ML-r2SCAN+rVV10 with HSE06 band edges gives a Sc₃InN(100) [Pm-3m] contact to CdF₂(111) [Fm-3m] (remark: this method failed a lab check) a ΦBn of 0.13 eV.